* La2PbTaN5 (space group Cmc21): ML-r2SCAN with spin–orbit coupling spin-splitting coefficient α for conduction electrons 0.171 eV Å
* Y4AuCu3 (space group Pmm2): ML-DFT-r2SCAN bare Drude plasma energy 3.5 eV